Estimates for ideal, clean interfaces

According to ML-r2SCAN+rVV10, R-3m CuGaO2 (01-12) with a Fm-3m Pd (110) overlayer (remark: this method failed a lab check: work of separation) has a separation work of 1.65 J m⁻².
According to ML-r2SCAN+rVV10, a film of Pb (001) on B-terminated TiB2 (0001) (remark: this method has passed no lab check, and failed one on pairs that react) has an ideal work of separation (W_sep) of 2.04 J m⁻².
According to ML-r2SCAN+rVV10, Fd-3m LaNi2(111) on Fm-3m BaF2(111) (remark: this method failed a lab check: work of separation) has a separation work of 0.7 J m⁻².
At the ML-r2SCAN+rVV10 level, Pm-3m LaAlO3 (110) with a Fm-3m Cu (110) overlayer (remark: this method failed a lab check: work of separation) shows a separation work of 1.21 J m⁻².